Surrogate-model predictions for real and hypothetical materials:

When GaBaNaS3 (Pnma) is calculated with ML-r²SCAN+rVV10, the mean lattice thermal conductivity with one isotope of each element at 300 K by the Boltzmann equation in r2SCAN is 1.31 W/(m K). When Be5Au on InAs(001) is calculated with ML-r²SCAN with HSE06 band edges (remark: this method failed a lab check), the electron barrier is -0.47 eV. When the (001) surface of ErFe2B2 (Cmce) is calculated with ML-r2SCAN, the surface energy is 2.34 J/m². We ran ML-r²SCAN+rVV10 on the Ni (111)/single-layer MoSi2N4 junction and found that its unrelaxed work of separation is 0.52 J/m². When B vacancy (v_B) diffusion in MnNbB (Cmcm) (path: the easiest) is calculated with ML-r²SCAN on a learned potential's paths, the migration barrier is 1.81 eV. When SnCa2O4 (Fd-3m) is calculated with ML-r²SCAN+rVV10, the energy of formation is -2.71 eV per atom. We ran ML-r2SCAN on a neutral Ta vacancy in Ta5Ru6Zn (Cmmm) (Ta-rich) and found that its defect formation energy is 1.34 eV. When Sn2Ga5In2 (C2/m) is calculated with ML-r2SCAN, the shear modulus is 10.3 GPa. When Pd(001) on Al-ended LiAlO2(101) (γ-LiAlO2 structure) is calculated with ML-r²SCAN+rVV10 (remark: this method failed a lab check), the work of separation is 1.48 J/m². When MgCsH3 (Pm-3m) is calculated with ML-r2SCAN (remark: without LO-TO splitting), the top optical phonon is 1024 cm⁻¹. When Bi5Se5S2 (C2/m) is calculated with ML-r²SCAN+rVV10, the bulk modulus is 43.0 GPa. When Mg3Cu on amorphous SiO2 is calculated with ML-r2SCAN (remark: a learned potential made the glass), the unrelaxed work of separation is 1.11 J/m². We ran ML-r²SCAN+rVV10 with HSE06 band edges on R-3m KHoS2(10-14) on F-43m ZnS(110) (remark: 4f levels left out) and found that its valence offset (film less substrate) is 0.05 eV. We ran ML-r2SCAN on VOsLa3 (P-4c2) and found that its energy of formation is -0.02 eV per atom. When GaTlSr2SiP16 (C2/c) is calculated with ML-r²SCAN+rVV10, the mean electron mass is 0.77 electron masses. We ran ML-r²SCAN+rVV10 on the (100) surface of Hg2SrSe2Te (Cmc21) and found that its ionization potential is 5.55 eV. When MgAg2GeTeS3 (Cm) is calculated with ML-r²SCAN+rVV10, without spin-orbit coupling, averaged at 300 K, over all directions, the mean hole mass is 0.75 mₑ. When Ba3TiO6 (R3c) is calculated with ML-HSE06, the predicted band gap is 4.58 eV. When a film of amorphous Si0.8Al0.2O1.63N0.18 on GaN is calculated with ML-r²SCAN with hybrid band edges (remark: a learned potential made the glass; this method failed a lab check), the electron barrier is 3.79 eV. We ran ML-r2SCAN on largely disordered LaSr on amorphous Al2O3 (remark: a learned potential made the glass; this method failed a lab check) and found that its effective work function is 3.20 eV. We ran ML-r²SCAN+rVV10 with HSE06 band edges on monolayer HfSe2 on Pd(100) (remark: this method failed a lab check) and found that its electron barrier is 0.39 eV. When amorphous P71B18Si11 oxide is calculated with ML-r²SCAN+rVV10 (remark: a learned potential made the glass), the density is 2.44 g/cm³. When Cu4Al3Ge4 (Immm) is calculated with ML-r2SCAN, the resistivity at 300 K is 15.7 μΩ cm. When amorphous LaZrNbOx (La:Zr:Nb = 46:40:14) is calculated with ML-r²SCAN with HSE06's shift (remark: a learned potential made the glass; this method failed a lab check), the predicted Tauc gap is 4.75 eV. When Ag5Rb10As3Se15 (P-3) is calculated with ML-r2SCAN, the bulk modulus is 17.7 GPa. We ran ML-r2SCAN on AuZrNi2Cu2In2 (P-4m2) and found that its energy of formation is -0.23 eV per atom. When the SnFeMn2Ti2 (110) surface (Pmc2_1) is calculated with ML-r²SCAN+rVV10, the work function is 4.12 eV. When the GaMg2CuS4 (001) surface (Cm) is calculated with ML-r2SCAN, the surface energy is 0.51 J/m². We ran ML-r2SCAN on Rb2Ca2La3V3Sb10Pd5 (P4/nmm) and found that its shear modulus is 24.2 GPa. We ran ML-HSE06 on NbCrZn2O6 (I4/m) and found that its predicted band gap is 3.60 eV. We ran ML-r²SCAN+D3 on amorphous Si35Ga6Se59 (remark: a learned potential made the glass) and found that its predicted gap without tail states is 2.17 eV. When Hf2Ni2Pd (P4/mbm) is calculated with ML-r2SCAN, the plasma frequency is 3.89 eV.